1. LiNbCoAl [F-43m], V on Nb's site: ML-HSE (remark: further charges may be stable) (0/−1) charge transition level above the VBM 0.6 eV
2. monoclinic In4SnSe7 (indium tin selenide) [Pc], antisite selenium on the tin sublattice (SeSn): ML-r²SCAN+rVV10 with HSE06 band edges (remark: further charges may be stable) (0/−1) charge transition level above the VBM 1.2 eV
3. monoclinic Sr2Zr3O8 (strontium zirconium oxide) [C2/m], aluminum on the zirconium site (AlZr): ML-r²SCAN with HSE06 band edges (remark: further charges may be stable) (0/−1) charge transition level above the VBM 1.5 eV
4. Sm3NiGaS7 [P63], Mn on Ga's site: ML-r²SCAN with HSE06 band edges (remark: further charges may be stable; 4f levels left out) (0/−1) charge transition level above the VBM 1.1 eV
5. orthorhombic In2AlN3 (indium aluminum nitride) [Cmc2_1], copper on the indium site (CuIn): ML-HSE (remark: further charges may be stable) (0/−1) charge transition level above the VBM 1.1 eV
6. trigonal YSc2N3 (yttrium scandium nitride) [P-3m1], carbon on the nitrogen site (CN): ML-r²SCAN with HSE06 band edges (remark: further charges may be stable) (0/−1) charge transition level above the VBM 0.4 eV
7. rhombohedral Ba2Mg(BO3)2 [R-3m], nitrogen on the oxygen site (NO): ML-r²SCAN with HSE06 band edges (remark: further charges may be stable) (0/−1) charge transition level above the VBM 2.7 eV
8. BaSc2O4 [I41/a], Cl on O's site: ML-r²SCAN with HSE06 band edges (remark: further charges may be stable) (0/−1) charge transition level above the VBM 5.0 eV
9. monoclinic Cs3BAs2 [C2/c], arsenic self-interstitial (As_i): ML-r²SCAN+rVV10 with HSE06 band edges (remark: further charges may be stable) (0/−1) charge transition level above the VBM 1.0 eV
10. tetragonal BaPt2S3 (barium platinum sulfide) [P4_12_12], potassium on the barium site (KBa): ML-r²SCAN with HSE06 band edges (remark: further charges may be stable) (0/−1) charge transition level above the VBM 0.1 eV
11. monoclinic CaMgSi2O6 [C2/c], zinc on the silicon site (ZnSi): ML-HSE (remark: further charges may be stable) (0/−1) charge transition level above the VBM 1.7 eV
12. monoclinic In2Ti2O7 (indium titanium oxide) [C2/m], cobalt on the indium site (CoIn): ML-r²SCAN with HSE06 band edges (remark: further charges may be stable) (0/−1) charge transition level above the VBM 2.5 eV
13. tetragonal ordered Ga0.5Al0.5As [I-42d], vanadium on the gallium site: ML-HSE (remark: further charges may be stable) (0/−1) charge transition level above the VBM 1.5 eV
14. rhombohedral Ge3Ir2S3 [R-3], indium on the sulfur site (InS): ML-HSE (remark: further charges may be stable) (0/−1) charge transition level above the VBM 0.1 eV
15. Pd3P2S8 [P-3m1], N on S's site: ML-r²SCAN+rVV10 with HSE06 band edges (remark: further charges may be stable) (0/−1) charge transition level above the VBM 1.2 eV
16. monoclinic Cu2CdSnTe3S [Cm], vacant copper site (VCu): ML-HSE (remark: further charges may be stable) (0/−1) charge transition level above the VBM 0.0 eV
17. tetragonal CuGa2AsSe2 [I-4m2], carbon on the arsenic site (CAs): ML-HSE (remark: further charges may be stable) (0/−1) charge transition level above the VBM 0.0 eV
18. alpha-Ge3N4, germanium self-interstitial (Ge_i): ML-HSE (remark: further charges may be stable) (0/−1) charge transition level above the VBM 3.5 eV
19. trigonal BaBiSbO6 [P-31c], hafnium on the bismuth site (HfBi): ML-HSE (remark: further charges may be stable) (0/−1) charge transition level above the VBM 1.3 eV
20. monoclinic LaAs2 (lanthanum arsenide) [P2_1/c], silicon on the arsenic site (SiAs): ML-r²SCAN+rVV10 with HSE06 band edges (remark: further charges may be stable) (0/−1) charge transition level above the VBM 0.1 eV
21. monoclinic Ag2SO3 [P2_1/c], strontium on the silver site (SrAg): ML-DD-RSH-CAM (remark: further charges may be stable) (0/−1) charge transition level above the VBM 3.7 eV
22. Cu3TaTe4 [P-43m], interstitial H: ML-DD-RSH-CAM (remark: further charges may be stable) (0/−1) charge transition level above the VBM 0.9 eV
23. monoclinic Ba(ClO3)2·F2O [C2/c], vacant fluorine site (VF): ML-HSE (remark: further charges may be stable) (0/−1) charge transition level above the VBM 4.3 eV
24. orthorhombic LiBaBiS3 (lithium barium bismuth sulfide) [Pnma], vacant lithium site (VLi): ML-HSE (remark: further charges may be stable) (0/−1) charge transition level above the VBM 0.2 eV
25. orthorhombic SrBi2Ta2O9 (strontium bismuth tantalum oxide) [Cmc2_1], vanadium on the tantalum site: ML-HSE (remark: further charges may be stable) (0/−1) charge transition level above the VBM 2.1 eV
26. tetragonal MgCd2ZnSe4 (magnesium cadmium zinc selenide) [I-4], lithium on the magnesium site (LiMg): ML-r²SCAN+rVV10 with HSE06 band edges (remark: further charges may be stable) (0/−1) charge transition level above the VBM 0.3 eV
27. orthorhombic CsTcO4 (cesium technetium oxide) [Pnma], antisite cesium on the technetium sublattice (CsTc): ML-r²SCAN with HSE06 band edges (remark: further charges may be stable) (0/−1) charge transition level above the VBM 3.6 eV
28. orthorhombic TlIn2F7 (thallium indium fluoride) [Cmmm], magnesium on the thallium site (MgTl): ML-r²SCAN with HSE06 band edges (remark: further charges may be stable) (0/−1) charge transition level above the VBM 4.3 eV
29. monoclinic Na3ZnFe3Se7 (sodium zinc iron selenide) [Pm], chromium on the zinc site (CrZn): ML-r²SCAN with HSE06 band edges (remark: further charges may be stable) (0/−1) charge transition level above the VBM 1.6 eV
30. stannite Ag2ZnSiS4, vacant silver site (VAg): ML-HSE (remark: further charges may be stable) (0/−1) charge transition level above the VBM 0.1 eV
31. orthorhombic Na3Ga2TeAu5S6 [Amm2], vacant sulfur site (VS): ML-DD-RSH-CAM (remark: further charges may be stable) (0/−1) charge transition level above the VBM 2.3 eV